Output of a DFT surrogate for possibly hypothetical materials (not first-principles results)

| Compound | Space group | Functional | Energy of formation [eV/atom] |
|---|---|---|---|
| Na2Si2Sn2Mo5 | Pm-3m, cubic | ML-r²SCAN | 0.02 |